Provenance: each value below was estimated by a machine-learned model emulating the named method, and none was calculated or measured. Some random noise has been added.

Within the ML-r2SCAN approximation, the segregation energy (energy change on moving the dopant from inside the semiconductor to its most stable interface site) for substitutional Be on the Si site placed at the Cr3Si-on-Si(001) interface (remark: an idealized interface) takes the value -2.79 eV.
Checked the ML-r2SCAN bulk-to-interface transfer energy (dopant energy at the best interface site minus that in the semiconductor) for an interface between Er5Si3 and Si(111) containing the Nb interstitial (remark: an idealized interface) and got -2.8 eV.
The table lists the ML-r2SCAN segregation energy (final minus initial energy as the dopant leaves the semiconductor interior for the best interface site) for the Mn_i defect at the Si(111) face beneath a layer of TiNi2Ga (relaxed from COD 1522461) (remark: an idealized interface) as -0.9 eV.
The ML-r2SCAN energy of segregation (dopant at the optimal interface site minus dopant in the semiconductor) for the V5Si3/Ge(001) interface with substitutional N (remark: an idealized interface) is -3.5 eV.
Within ML-r2SCAN, the dopant segregation energy for the BaGe (relaxed from COD 2311050)/Si(111) interface with a substitutional Sb atom (remark: an idealized interface) comes to about -1.29 eV.
Next is the S_Si substitutional defect placed at the Ir2Si (Co2Si type)-on-Si(110) interface (remark: an idealized interface), where ML-r2SCAN puts the interface segregation energy (referenced to the dopant inside the semiconductor, negative if the best interface site attracts it) at -2.06 eV.
Evaluating the minimum segregation energy (interface minus semiconductor interior, at the most favourable site) for interstitial Fe at the boundary between Si(110) and a film of TaGe2 (remark: an idealized interface) with ML-r2SCAN gives -2.5 eV.
The entry for Yb on Ge(110) with W at an interstitial site at the interface (remark: an idealized interface) records the ML-r2SCAN segregation energy (dopant energy at the best interface site minus that inside the semiconductor) as -2.51 eV.
ML-r2SCAN predicts the segregation energy per dopant atom for the Sc interstitial at the plane of contact between ZrSi and Ge(001) (remark: an idealized interface) to be -1.98 eV.
For an extra Au atom between lattice sites in the interfacial region of ScRh/Si(001) (remark: an idealized interface), we find the ML-r2SCAN segregation energy (negative when the best interface site is more stable than a site inside the semiconductor) to be -2.60 eV.
Our ML-r2SCAN estimate of the bulk-to-interface segregation energy for B occupying one Si site at the boundary between Si(001) and a film of CaGe (CrB type) (remark: an idealized interface) is -0.69 eV.
Question: For Ge on a host lattice site at the interface of amorphous Al2Hf2O7 on Si(001) (remark: an idealized interface; a learned potential made the glass), what is the dopant segregation energy in ML-r2SCAN? Answer: 0.1 eV.
